Surrogate-model predictions

Within ML-predicted r2SCAN+rVV10, lanthanum bromide (11-20) with an YPt2(110) overlayer (remark: this method failed a lab check: work of separation) is found to have a work of separation of 0.84 J/m^2. Within ML-predicted r2SCAN+rVV10, Cu15Si4(100) with a ThRh3(100) overlayer is found to have a work of separation of 4.41 J/m^2.